Estimated by a model fitted to DFT

Q: What does ML-hybrid DFT (HSE06) give for a titanium dopant on a hafnium site complexed with a copper dopant on a hafnium site (TiHf–CuHf) in monoclinic HfO2 [P2_1/c]?
A: The binding energy (Cu_Hf′′ + Ti_Hf× ⇌ (Cu_Hf-Ti_Hf)′′, energy released on pairing) is 0.36 eV.